Surrogate-model predictions

crystal; space group; system; theory; remark; result
CuAu-I ordered InGaAs2; P-4m2; 1NN complex of the Ge_In substitutional defect with C occupying one In site, an ordered alloy; ML-predicted HSE06; shallow levels aren't counted; ε(+2/+1) − E_V 0.6 eV
bulk 2H-MoS2; -; complex of Hf replacing a Mo atom and a V_Mo vacancy; surrogate HSE06; shallow levels aren't counted; (-2/-3) level measured from the valence band maximum 1.23 eV
BN; F-43m; Be occupying one B site with Li substituting for B as its nearest neighbour; ML-predicted HSE06; shallow levels aren't counted; ε(0/-1) above the valence band maximum 0.92 eV
polar orthorhombic HfO2; Pca21; O monovacancy immediately neighbouring Be occupying one Hf site; ML-estimated HSE06; shallow levels aren't counted; -2/-4 ionization level above the VBM 5.72 eV
hafnon, HfSiO4; -; magnesium on the hafnium site paired with nitrogen at an oxygen site; ML-HSE06; shallow levels aren't counted; transition level above valence band (-1/-2) 2.54 eV
wurtzite ZnO; -; F occupying one O site next to the N-on-O substitution; ML-estimated HSE06; shallow levels aren't counted; ε(+4/+1) above the valence band maximum 0.04 eV
silicon; -; Te on Si's site next to Y on Si's site; surrogate HSE06; shallow levels aren't counted; +1/0 thermodynamic level (from VBM) 1.09 eV
crystalline InGaZnO4, with Ga and Zn ordered in rows; -; nearest-neighbour pair of the S-on-O substitution and Al occupying one Ga site; ML-HSE06; shallow levels aren't counted; transition level above valence band (+2/0) 1.16 eV
cuprite (Cu2O); -; nearest-neighbor pair of a Cl atom at an interstitial site and a C_O substitution; ML-HSE06; shallow levels aren't counted; 0/-1 ionization level above the VBM 1.23 eV
HfZrO4; Pc; Al on Zr's site next to P on Zr's site, an ordered alloy; ML-HSE06; shallow levels aren't counted; 0/-2 ionization level above the VBM 4.5 eV
4H-SiC; P63mc; nearest-neighbour pair of the Cd_Si substitutional defect and Be on the Si sublattice; ML-HSE06; shallow levels aren't counted; thermodynamic charge transition level (-2/-3) from the valence band 1.7 eV
wurtzite AlN; -; Br-on-N substitution and the Ga_N substitutional defect side by side; estimated HSE06; shallow levels aren't counted; location of ε(+5/+4) above the valence band edge 0.38 eV
monoclinic Ga2O3; -; nearest-neighbor pair of a vacant gallium site and a vacancy on the gallium site; ML-predicted HSE06; shallow levels aren't counted; -3/-4 charge-state transition energy above the VBM 2.5 eV
monoclinic ZrO2; -; first-neighbour pair formed by the V_O defect and a single Cu interstitial; ML-predicted HSE06; shallow levels aren't counted; transition level above valence band (+1/0) 4.62 eV
zinc-blende GaAs; -; Br on As's site next to Br on As's site; estimated HSE06; shallow levels aren't counted; E(+2/0) − E_VBM 1.02 eV
wurtzite GaN; -; O on N's site next to interstitial Ga; ML-estimated HSE06; shallow levels aren't counted; thermodynamic charge transition level (+1/0) from the valence band 2.78 eV
β-Si3N4; -; Zn on Si's site next to interstitial H; ML-estimated HSE06; shallow levels aren't counted; 0/-1 level relative to the VBM 0.68 eV
corundum (Al2O3); -; nearest-neighbour configuration of F on the O sublattice and Ni on the Al sublattice; ML-HSE06; shallow levels aren't counted; location of ε(+1/0) above the valence band edge 1.43 eV
quartz-type GeO2; -; K on Ge's site next to Li on Ge's site; estimated HSE06; shallow levels aren't counted; 0/-1 thermodynamic level (from VBM) 2.27 eV
zinc-blende InP; -; one Mo atom in place of a host In atom paired with S at a site normally held by P at nearest-neighbour distance; estimated HSE06; shallow levels aren't counted; energy of the +2/+1 transition above the valence band top 0.72 eV
zinc-blende ZnSe; F-43m; Be on Zn's site next to Nb on Zn's site; surrogate HSE06; shallow levels aren't counted; (+1/0) level measured from the valence band maximum 1.94 eV
rutile SnO2; -; nitrogen replacing an oxygen atom next to a cobalt interstitial; ML-HSE06; shallow levels aren't counted; transition level above valence band (+1/0) 2.62 eV
diamond; -; one H atom in an interstitial position as a nearest neighbour of the Co interstitial; ML-predicted HSE06; shallow levels aren't counted; +2/+1 thermodynamic level (from VBM) 0.02 eV
α-quartz SiO2; -; complex of C on the Si sublattice and K substituting for Si at nearest-neighbour separation; estimated HSE06; shallow levels aren't counted; location of ε(+1/0) above the valence band edge 1.54 eV
zinc-blende GaP; -; complex of F replacing a P atom and a Sc atom occupying a Ga site; ML-estimated HSE06; shallow levels aren't counted; transition level above valence band (0/-2) 1.91 eV
ZnTe; F-43m; B on Zn's site next to Ti on Zn's site; ML-estimated HSE06; shallow levels aren't counted; ε(+3/+2) above the valence band maximum 0.14 eV
anatase TiO2; -; one Cu atom in place of a host Ti atom with Nb on the Ti sublattice as its nearest neighbour; surrogate HSE06; shallow levels aren't counted; transition level above valence band (0/-1) 1.71 eV
bixbyite In2O3; -; Se_O-H_i complex; ML-estimated HSE06; shallow levels aren't counted; (+7/+5) level measured from the valence band maximum 0.22 eV
sinoite (Si2N2O); -; Ge on Si's site next to O on N's site; ML-estimated HSE06; shallow levels aren't counted; thermodynamic charge transition level (-1/-3) from the valence band 6.51 eV
zinc-blende SiGe; F-43m; Si on Ge's site next to interstitial H, an ordered alloy; surrogate HSE06; shallow levels aren't counted; location of ε(+1/-1) above the valence band edge 0.42 eV